Estimates, from a fitted model

Columns: ML-estimated forbidden gap [eV]; ML-estimated bulk modulus B [GPa]
Li2PdBr4 (lithium tetrabromopalladate(II)): 1.86 17
Nb2FeO5N: 1.35 160
Nd0.03Yb0.97VO4: 3.77 140
Cs2Cu2S4Ge: 2.72 28
La0.89Y0.11H3: 2.02 68
Ba0.6Sr0.4TaNO2: 2.08 170
CaRu0.94Mo0.06O3: 0.51 190
Li4Sc2IrO7: 1.00 110